Calculated results with some random noise added

[approximate HSE] beta-Ga₂O₃ [C2/m], oxygen self-interstitial paired with the oxygen self-interstitial (remark: O_i–O_i(-4) may not be converged): Eb for (Oᵢ–Oᵢ)⁴⁻ formed from Oᵢ²⁻ + Oᵢ²⁻ (positive = bound) = 0.2 eV
[approximate r²SCAN] Al, silver–vacancy pair moving on the aluminum sublattice: migration barrier in all three dimensions = 0.65 eV
[approximate HSE] HfZrO4 [Pc], La on Zr's site next to Si on Hf's site, an ordered alloy: Eb for neutral defects (positive = bound) = 0.62 eV
[approximate r²SCAN] Cu, Fᵢ diffusion: migration barrier in all three dimensions = 0.3 eV
[approximate HSE] CuAu-I ordered In₀.₅Ga₀.₅As [P-4m2], silicon on the gallium site paired with sulfur on the arsenic site, an ordered alloy: Eb for neutral defects (positive = bound) = -0.02 eV
[approximate HSE] calcium fluoride (CaF₂) [Fm-3m], Niᵢ diffusion, fluorite-type, neutral: migration barrier in all three dimensions = 0.35 eV
[approximate HSE] gallium arsenide (GaAs), sulfur on the arsenic site paired with an arsenic antisite on the gallium site: Eb for neutral defects (positive = bound) = 0.77 eV
[approximate HSE] wurtzite GaN [P63mc], Mg on Ga's site next to interstitial Li: Eb for EF at the CBM (positive = bound) = 0.76 eV
[approximate HSE] β-Si₃N₄, carbon on the nitrogen site paired with aluminum on the silicon site: donor ionization energy (+/0) = 5.85 eV
[approximate HSE] aluminum nitride (AlN), lithium on the aluminum site paired with beryllium on the aluminum site: Eb for (Be_Al–Li_Al)⁺ formed from Be_Al⁰ + Li_Al⁺ (positive = bound) = 0.5 eV
[approximate HSE] baddeleyite-type HfO₂, interstitial fluorine paired with indium on the hafnium site (remark: In_Hf–F_i(0) can rearrange into a lower defect; the host may rearrange around In_Hf–F_i(0); In_Hf–F_i can rearrange into a lower defect): E(0/2-) - E_VBM = 1.36 eV
[approximate HSE] m-ZrO₂, calcium on the zirconium site paired with calcium on the zirconium site (remark: the host may rearrange around Ca_Zr–Ca_Zr(-1); the host may rearrange around Ca_Zr–Ca_Zr(-2)): E(-/2-) - E_VBM = 1.03 eV
[approximate HSE] low quartz (SiO₂), hafnium on the silicon site paired with aluminum on the silicon site (remark: the host may rearrange around Al_Si–Hf_Si(+1)): E(+/0) - E_VBM = 0.13 eV
[approximate HSE] α-Al2O3 [R-3c], Ga on Al's site next to Si on Al's site: Eb for EF at the VBM (positive = bound) = 0.1 eV
[approximate HSE] Si, interstitial iron paired with a substitutional gold atom (remark: at or just beyond a band edge in HSE06): E_CBM - E(2+/+) = 1.42 eV
[approximate HSE] Ge, substitutional sulfur atom paired with a substitutional gallium atom: Eb for EF at the VBM (positive = bound) = 0.91 eV
[approximate HSE] 2H-WSe₂ [P6₃/mmc], interstitial hydrogen paired with interstitial hydrogen: Eb for (Hᵢ–Hᵢ)²⁺ formed from Hᵢ⁺ + Hᵢ⁺ (positive = bound) = -0.19 eV
[approximate r²SCAN] SiC [F-43m], oxygen–vacancy pair moving on the silicon sublattice, 3C, neutral, unpaired electrons: 2 (remark: The search reached its limit of time before it had tried every likely hop, so a lower path is likelier than usual; In r2SCAN the search met a form with two or more host atoms on other elements' sites, 4.7 eV under the path's top; The r2SCAN search in 128 sites also met a path whose top is at only about 6.1 eV; If the spin changes on the way, to 0 unpaired electrons, the barrier in r2SCAN could be as low as 4.90 eV, or lower if opposite spins part; If the spin changes on the way, to 0 unpaired electrons, the barrier in HSE06 could be as low as 5.23 eV, or lower if opposite spins part; In r2SCAN, in the smaller cell, this record's own spin lies at only 5.03 eV at the highest saddle of the path with 0 unpaired electrons): migration barrier in all three dimensions = 7.12 eV
[approximate HSE] A-La₂O₃, hafnium on the lanthanum site paired with aluminum on the lanthanum site: Eb for EF at midgap (positive = bound) = 0.57 eV
[approximate HSE] indium phosphide (InP), nitrogen on the phosphorus site paired with cadmium on the indium site: Eb for (Cd_In–N_P)⁻ formed from Cd_In⁻ + N_P⁰ (positive = bound) = 0.1 eV
[approximate HSE] diamond (C), substitutional oxygen atom paired with a substitutional aluminum atom: E_CBM - E(0/-) = 2.02 eV
[approximate HSE] indium gallium zinc oxide (InGaZnO₄) [P2/m], zinc monovacancy paired with tungsten on the indium site, an ordered alloy (remark: the host may rearrange around v_Zn(0)): Eb for neutral defects (positive = bound) = 5.47 eV
[approximate HSE] TiO2 [P42/mnm], As migration by the interstitial mechanism, rutile, charge +5 (remark: The test that the top is a first-order saddle didn't settle): barrier to migration in the [0 0 1] direction = 0.43 eV
[approximate r²SCAN] GeO₂ [P3₁21], Feᵢ diffusion, α-quartz, +3 charge state, unpaired electrons: 5: barrier to migration in the [0 0 1] direction = 0.83 eV
[approximate r²SCAN] zinc selenide (ZnSe), Geᵢ diffusion, neutral: migration barrier in all three dimensions = 0.92 eV
[approximate r²SCAN] yttrium aluminum oxide (Y₃Al₅O₁₂) [Ia-3d], Cuᵢ diffusion, garnet, +2 charge state, unpaired electrons: 1: barrier to migration in the [1 -1 -1] direction = 0.32 eV
[approximate HSE] zinc oxide (ZnO), magnesium on the zinc site paired with indium on the zinc site: Eb for (In_Zn–Mg_Zn)⁺ formed from In_Zn⁺ + Mg_Zn⁰ (positive = bound) = 0.14 eV
[approximate HSE] In2O3 [Ia-3], Mg migration by the vacancy mechanism, bixbyite, on In's site, paired with a vacancy of In, charge -4 (remark: The guest and the vacancy have formal charges of one sign, so they may repel, and be kept together only by the definition): migration barrier in all three dimensions = 1.9 eV
[approximate HSE] cubic Y₂O₃ [Ia-3], hafnium on the yttrium site paired with fluorine on the oxygen site: Eb for neutral defects (positive = bound) = 0.7 eV
[approximate HSE] rhombohedral perovskite LaAlO₃, oxygen monovacancy paired with hafnium on the aluminum site: Eb for (Hf_Al–V_O)²⁺ formed from Hf_Al⁺ + V_O⁺ (positive = bound) = -0.59 eV